Surrogate-model predictions

With surrogate HSE06, we obtain for C substituting for Al with the Sc_Al substitutional defect as its nearest neighbour in wurtzite AlN [P63mc] a defect-pair binding energy for C_Al(+2) + Sc_Al(0) → C_Al–Sc_Al(+2) of 0.47 eV.
Calculations on Ni occupying one Hf site adjacent to a vacancy left by a missing O atom in HfO2 [Pca21] with ML-estimated HSE06 yield a fixed-charge binding energy (q = -4) of 0.72 eV.
Calculations on a Zr_Ga substitution paired with interstitial manganese in hexagonal GaN with estimated HSE06 yield a neutral binding energy of 0.39 eV.